crystal	symmetry	system	functional	remark	result
tantalum hemicarbide (01-11) [P-3m1] grown on platinum digermanide (110) [Pnnm], lattice match 3	-	-	ML-r²SCAN+rVV10	this method failed a lab check	work of separation 2.52 J/m²
VP2	C2/m, No. 12	-	ML-r²SCAN+rVV10	-	plasma frequency 1.30 eV
Ba5Sc5O14	Pmn21	-	ML-r2SCAN	-	shear modulus 57 GPa
amorphous Se73Fe27 oxide	-	-	ML-r²SCAN+rVV10	a learned potential made the glass	Young's modulus 42.2 GPa
(120)-oriented Os2RuO6 surface	Pnnm, No. 58	-	ML-r2SCAN	-	surface energy 1.65 J/m2
(010)-oriented AuGd3O4 surface	P2/c, No. 13	-	ML-r2SCAN	-	surface energy 0.89 J/m2
CoAsO4	P3121, No. 152	oxygen interstitial (O_i)	ML-HSE06	further charges may be stable	transition level above valence band (+1/0) 1.45 eV
gallium antimonide (110) [F-43m] grown on dicalcium aluminate (010) [Ima2]	-	-	ML-r²SCAN+rVV10	this method failed a lab check	work of separation 0.92 J/m²